Estimated by a model fitted to DFT

pentavanadium trisilicide (110) on a PtSn2(110) substrate was studied in ML-estimated r²SCAN+rVV10, where its work of separation equals 2.66 J/m².
Within ML-estimated r²SCAN+rVV10, F-43m NiMnSb(110) on Cmce LaOS(110) (remark: this method failed a lab check: work of separation) is found to have a work of separation of 1.29 J/m².
Pbcn W2C(010) on I-42d AgInS2(101) was studied in ML-estimated r²SCAN+rVV10 (remark: this method failed a lab check: work of separation), where its work of separation equals 2.6 J/m².
Within ML-estimated r²SCAN+rVV10, copper tantalum sulfide (110) on a lanthanum ferrite (100) substrate is found to have a work of separation of 1.12 J/m².